compound; symmetry; system; functional; result
UCuZn; P-62m, hexagonal; (11-21) face; ML-r²SCAN; S adsorption energy (r2SCAN) -2.93 eV
LaAgIn; Imm2, orthorhombic; (031) face; ML-RPBE; hydrogen adsorption energy calculated with the RPBE functional -0.48 eV